Neural-network predictions for materials that may not exist (not first-principles results)

We ran ML-r2SCAN with HSE06 band edges on manganese at the iron position in BaFeO2 (Cmcm) (Δμ at the growth limit of lowest defect ΔH_f) (remark: further charges may be stable) and found that its formation energy with Fermi level at valence band top (charge 0) is 0.7 eV.
We ran ML-r2SCAN with HSE06 band edges on Mg on Lu's site in Lu3Sc3In10O24 (P21/m) (in the growth that favours it most) (remark: further charges may be stable) and found that its formation energy with Fermi level at valence band top (charge 0) is 2.1 eV.
When strontium at the barium position in BaTiN2 (P4/nmm) (Δμ at the growth limit of lowest defect ΔH_f) is calculated with ML-r2SCAN with HSE06 band edges (remark: further charges may be stable), the formation energy with Fermi level at valence band top (charge 0) is 0.2 eV.
When F on Se's site in Na2CdGeTe2Se2 (C2) (in the growth that favours it most) is calculated with ML-r2SCAN+rVV10 with HSE06 band edges (remark: further charges may be stable), the formation energy with Fermi level at valence band top (charge 0) is 1.6 eV.
When Zn on Ga's site in AgMnGa2O4 (P-6m2) (in the growth that favours it most) is calculated with ML-r2SCAN with HSE06 band edges (remark: further charges may be stable), the formation energy with Fermi level at valence band top (charge 0) is 0.7 eV.
When S on Ga's site in Mg2Ga4Te2S13 (Pnma) (in the growth that favours it most) is calculated with ML-r2SCAN with HSE06 band edges (remark: further charges may be stable), the formation energy with Fermi level at valence band top (charge 0) is 1.6 eV.
We ran ML-r2SCAN with HSE06 band edges on iodine at the selenium position in Zn4BiSb3Se4 (P2_1/c) (Δμ at the growth limit of lowest defect ΔH_f) (remark: further charges may be stable) and found that its formation energy with Fermi level at valence band top (charge 0) is 1.4 eV.
We ran ML-r2SCAN with HSE06 band edges on antimony at the oxygen position in ZrW2O8 (C2/c) (Δμ at the growth limit of lowest defect ΔH_f) (remark: further charges may be stable) and found that its formation energy with Fermi level at valence band top (charge 0) is 3.8 eV.